Estimated by a model fitted to DFT

P63/mmc Tm(0001) on I4/mmm In(101) by ML-estimated r2SCAN+rVV10 → work of separation 2.4 J/m²
hexagonal AlB2(0001)/rhombohedral RbSmO2(0001) junction by ML-estimated r2SCAN+rVV10 (remark: this method failed a lab check: work of separation) → work of separation 0.5 J/m²
cubic LaS(100)/cubic SrHg(110) junction by ML-estimated r2SCAN+rVV10 → work of separation 0.8 J/m²
P6/mmm SrAg5(0001) on P-6m2 WC(10-10) by ML-estimated r2SCAN+rVV10 → work of separation 2.6 J/m²